# Estimates from a network trained on simulations for materials that may not exist (not first-principles results)

compound; space group; theory; plasma frequency [eV]
AuAsBr; R-3m, no. 166; ML-r2SCAN+rVV10; 1.0
Ti12Ag3AsN4; Cmcm, no. 63; ML-r2SCAN meta-GGA; 2.2
Ti2IrZn5; Pbam; ML-r2SCAN meta-GGA; 3.2
Sr3PdGa2; Pnma; ML-r2SCAN meta-GGA; 2.0